The numbers that follow are not calculations or measurements: all are machine-learned estimates of what the specified method would give. Some random noise has been added.

The value we adopt for the surrogate r2SCAN meta-GGA work of separation (relaxed, with the impurity staying on whichever surface gives the lower energy) of gold(001) on ditungsten boride (101) with an amount of fluorine equivalent to 0.20 ML between them (remark: not checked against measurements) is 2.0 J m-2.
We consider Fe on Si's site next to H on Si's site in diamond cubic Si (Fd-3m), for which the surrogate HSE06 hybrid DFT complex binding energy for neutral pair from neutral constituents (> 0 is attractive) is 1.7 eV.
We report the surrogate r2SCAN meta-GGA bulk-to-interface transfer energy (dopant energy at the best interface site minus that in the semiconductor) for substitutional beryllium at the buried interface of ZrIr₂-covered silicon(001) (remark: an idealized interface) as about -2.2 eV.
[surrogate r2SCAN+rVV10] The film-substrate work of separation (including relaxation, with the impurity remaining on the surface where it is more stable) for platinum(111) on α-cristobalite-type silica(001) with an amount of oxygen equivalent to 1/2 ML between them (remark: this method failed a lab check: a work of adhesion's change between two substrates) is 1.63 J m-2.
The value we adopt for the surrogate r2SCAN+rVV10 relaxed separation energy per unit area of a layer of ruthenium(0001) on a substrate of tantalum monoboride (111) with hydrogen impurities at 3.3e14 cm⁻² sandwiched between them (remark: this method has passed no lab check, and failed one on pairs that react) is 4.89 J m-2.
The value we adopt for the surrogate HSE06 hybrid DFT binding energy (drop in energy from two distant neutral defects to one neutral pair) of the S vacancy paired with an extra titanium atom on the monolayer at nearest-neighbour distance in 1L tungsten disulfide is 3.36 eV.
The value we adopt for the surrogate HSE06 hybrid DFT pair binding energy (neutral pair from neutral constituents, positive if bound) of the Ru–Sr complex (Ru_Si–Sr_Si) in Si is 1.7 eV.
As for the bismuth-copper pair (Bi$_\text{O}$–Cu$_\text{i}$) in rhombohedral AlLaO$_{3}$ (R$\bar{3}$c), the binding energy (positive if they attract) (between neutral defects) with surrogate HSE06 hybrid DFT comes out at 3.3 eV.
When vanadium at an interstitial site bound to a vacant site bordered by three Sb in substitutional positions in silicon (Si) (remark: all defects neutral) is treated with surrogate HSE06 hybrid DFT, the binding energy of the added interstitial is 1.80 eV.
With the surrogate HSE06 hybrid DFT functional, the pair binding energy (> 0 is attractive) for neutral defects for substitutional vanadium next to substitutional Ti in Si (elemental silicon) works out to 1.0 eV.
Result for a Hf vacancy neighboring Zn incorporated on the Hf sublattice (VHf–ZnHf) in monoclinic ordered Hf0.5Zr0.5O2 (Pc, alloy with ordered site occupancy), surrogate HSE06 hybrid DFT level, binding energy (positive if they attract) (between neutral defects): 0.1 eV.
Modelling niobium monoboride (010) covered first with a sheet density of 9.6e14 fluorine atoms per cm² and then with indium(101) (remark: this method has passed no lab check, and failed one on pairs that react) with surrogate r2SCAN+rVV10, one finds that the work of adhesion (energy per area to part the interface into relaxed surfaces, leaving the impurity where the energy is lower) is 0.9 J m-2.
